Neural-network predictions:

When SrTi6O12 (R-3, No. 148) is calculated with ML-r²SCAN, the shear modulus is 70 GPa.

When the (100) surface of La2NiAgAl (P21/m) is calculated with ML-r²SCAN, the vacuum work function is 2.68 eV.

We ran ML-r2SCAN+rVV10 on non-crystalline Bi2O3-TeO2 (47.1 mol% Bi2O3, balance TeO2) (remark: a learned potential made the glass) and found that its mass density is 7.48 g/cc.

When BaCo (Pnma, No. 62) is calculated with ML-r²SCAN, the enthalpy of formation is 0.23 eV atom⁻¹.

We ran ML-r²SCAN on Sc2O2Se (P-3m1) and found that its mh* is 0.65 m0.

When KY2AgTe2Se2 (P-6m2, No. 187) is calculated with ML-r2SCAN+rVV10, the enthalpy of formation is -1.58 eV atom⁻¹.

We ran ML-r2SCAN+rVV10 with HSE06 band edges on a sulfur vacancy in Ag2ZnSiSe3S (Cm, No. 8) (remark: further charges may be stable) and found that its (0/−) thermodynamic transition level above the valence band edge is 1.29 eV.

We ran ML-r2SCAN+rVV10 with HSE06 band edges on Pt(001) on Li2SiO3(100) (lithium metasilicate structure) and found that its ΦBn is 3.98 eV.

When Sr11Bi10 (I4/mmm, No. 139) is calculated with ML-r2SCAN+rVV10, the enthalpy of formation is -1.02 eV atom⁻¹.

When Li2AcInSe4 (P3121, No. 152) is calculated with ML-HSE06+D3, the predicted band gap Eg is 2.82 eV.

We ran ML-r2SCAN with HSE06 band edges on a substitutional aluminum impurity at the silicon site in BaSi4O9 (P-6c2, No. 188) (at the defect's most favorable μ limit) (remark: further charges may be stable) and found that its midgap formation energy is -0.17 eV.

When a substitutional arsenic impurity at the selenium site in Bi4GeSe7 (P-3m1, No. 164) is calculated with an ML model of the study of a defect (r2SCAN+rVV10, against HSE06's band edges) (remark: further charges may be stable), the defect formation energy (DFE) with EF at the center of the band gap, under defect-favoring growth conditions is 0.56 eV.

We ran ML-HSE06 on a copper antisite on the cadmium site in CuCdGaS3 (Cm, No. 8) (remark: further charges may be stable) and found that its (0/−) thermodynamic transition level above the valence band edge is 0.28 eV.

When the ZnNiIrO5 (01-16) surface (P3c1, No. 158) is calculated with ML-r²SCAN, the energy of adsorption of CH3 (r²SCAN meta-GGA) is -0.44 eV.

We ran ML-r2SCAN and r2SCAN+rVV10 on K3Sc2NpS6 (C2/m, No. 12) and found that its optical dielectric constant is 5.48.

We ran ML-r²SCAN on a film of crystalline Nb3VN4 on amorphous Al2O3 (remark: a learned potential made the glass) and found that its work of separation with slabs frozen at the interface geometry is 1.40 J/m².

We ran ML-r2SCAN+U and HSE06 on NiInF6 (P-1) and found that its optical dielectric constant is 2.70.

When MgTi10Zn (P4/nmm, No. 129) is calculated with ML-r²SCAN, the K0 is 96 GPa.

When ErZrGa6CoCu (Imm2, No. 44) is calculated with ML-r²SCAN, the enthalpy of formation is -0.47 eV atom⁻¹.

When monoclinic As2Te3(100) deposited on cubic RuS2(100) is calculated with ML-r2SCAN+rVV10 (remark: this method failed a lab check), the work per unit area to separate the interface into two free surfaces is 0.62 J/m².

When non-crystalline Hf62H38 (mass density 2.019 g cm⁻³) is calculated with ML-r²SCAN (remark: a learned potential made the glass), the total dielectric constant (electronic + ionic) is 15.8.

We ran ML-r²SCAN on a film of crystalline Mo3ScC4 on amorphous HfO2 (remark: a learned potential made the glass) and found that its work of separation with slabs frozen at the interface geometry is 2.12 J/m².

When the KNb3O8 (10-1) surface (P21/c, No. 14) is calculated with ML-r²SCAN, the ionisation energy is 6.81 eV.

When the L21 ErCu2In (311) surface is calculated with ML-PBEsol, the vacuum work function is 3.70 eV.